Approximate values from a learned model (not first-principles results)

Al<sub>3</sub>SnPd<sub>3</sub>Pt intermetallic (space group #63) by ML-DFT (r2SCAN) → best-axis ρλ 12 ×10⁻¹⁶ Ω m²
ScIn<sub>3</sub>Se<sub>6</sub> (scandium indium selenide) (space group #25) by ML-r2SCAN+rVV10 → Debye temperature θ<sub>D</sub> from the average phonon frequency 266 K
Rb<sub>3</sub>SnNp<sub>2</sub>O<sub>9</sub> (rubidium tin neptunium oxide) (space group #164) by ML-DFT (r2SCAN) → CB1–CB2 separation within the CBM spin channel 0.0 eV
Y<sub>3</sub>RuPd<sub>2</sub>Ti<sub>3</sub> intermetallic (space group #156) by ML-DFT (r2SCAN) → ε′(633 nm) 0